ML-PBEsol predicts that the (0001) surface of Mo3CrC4 in P-6m2 has an electron work function of 4.19 eV.